Rough figures, taken from calculations and perturbed at random.

In the approximate PBE0 description of a nitrogen–aluminum defect pair (N_O–Al_Si) in quartz (SiO₂) (#154), the pair binding energy ((Al_Si–N_O) (q = 0) formed from Al_Si (q = 0) + N_O (q = 0), positive means attraction) is 1.4 eV.
Approximate PBE0 puts the pair binding energy ((Si_Ga–V_Ga) (q = +1) formed from Si_Ga (q = +1) + V_Ga (q = 0), positive means attraction) for a vacancy–silicon defect pair (V_Ga–Si_Ga) in β-Ga₂O₃ (remark: the host may rearrange around Si_Ga–v_Ga(+1); Si_Ga–v_Ga can rearrange into a lower defect; v_Ga can rearrange into a lower defect) at 1.0 eV.
The pair binding energy (Fermi energy at mid-gap, positive means attraction) for Ga on Si's site next to interstitial F in 4H-SiC (P63mc), according to approximate HSE, is -0.40 eV.
What does approximate r²SCAN give for the pair binding energy ((N_O–Fᵢ) (q = 0) formed from N_O (q = 0) + Fᵢ (q = 0), positive means attraction) of N on O's site next to interstitial F in alpha-quartz SiO2 (P3221) (remark: N_O–F_i can rearrange into a lower defect; F_i can rearrange into a lower defect)? 2.5 eV.
Entry for a silicon–boron defect pair (Si_Ga–B_Ga) in GaAs: approximate HSE pair binding energy (Fermi energy at mid-gap, positive means attraction) = about -0.4 eV.
Checked the approximate r²SCAN pair binding energy ((Mg_Si–Naᵢ) (q = -1) formed from Mg_Si (q = -2) + Naᵢ (q = +1), positive means attraction) for a sodium–magnesium defect pair (Naᵢ–Mg_Si) in alpha-quartz SiO₂ (#154) and got 2.90 eV.
Note that the approximate HSE pair binding energy (Fermi energy at the valence band edge, positive means attraction) for B on C's site next to interstitial H in C (Fd-3m) is 2.05 eV.
In approximate HSE, the pair binding energy ((Y_Hf–Y_Zr) (q = 0) formed from Y_Hf (q = 0) + Y_Zr (q = 0), positive means attraction) associated with an yttrium–yttrium defect pair (Y_Zr–Y_Hf) in HfZrO₄ (#7, atomically ordered alloy) is 0.76 eV.
The pair binding energy ((Si_Zr–Y_Zr) (q = -1) formed from Si_Zr (q = 0) + Y_Zr (q = -1), positive means attraction) for an yttrium–silicon defect pair (Y_Zr–Si_Zr) in baddeleyite (ZrO₂), according to approximate r²SCAN, is about -0.1 eV.
What does approximate HSE give for the pair binding energy (Fermi energy at the conduction band edge, positive means attraction) of a titanium–phosphorus defect pair (Ti_Si–P_Si) in 4H-SiC? 0.27 eV.
In this work, the pair binding energy (Fermi energy at the conduction band edge, positive means attraction) for a nitrogen–beryllium defect pair (N_B–Be_B) in h-BN (#194) (remark: the host may rearrange around N_B(-1)) at the approximate HSE level is about -0.3 eV.
In this work, the pair binding energy ((As_Si–As_Si) (q = -2) formed from As_Si (q = -1) + As_Si (q = -1), positive means attraction) for As on Si's site next to As on Si's site in α-quartz SiO2 (P3221) (remark: the host may rearrange around As_Si–As_Si(-2)) at the approximate HSE level is about 0.54 eV.
Note that the approximate HSE pair binding energy ((Bi_Si–V_Si) (q = +1) formed from Bi_Si (q = +1) + V_Si (q = 0), positive means attraction) for the bismuth–vacancy pair (V_Si–Bi_Si) in Si is about 1.07 eV.
Note that the approximate r²SCAN pair binding energy ((Al_Hf–N_O) (q = -1) formed from Al_Hf (q = -1) + N_O (q = 0), positive means attraction) for a nitrogen–aluminum defect pair (N_O–Al_Hf) in HfO₂ (#29) is 0.26 eV.
At the approximate PBE0 level, the pair binding energy ((La_Zr–V_O) (q = +1) formed from La_Zr (q = -1) + V_O (q = +2), positive means attraction) for a vacancy–lanthanum defect pair (V_O–La_Zr) in ZrSiO₄ (#141) is 1.16 eV.
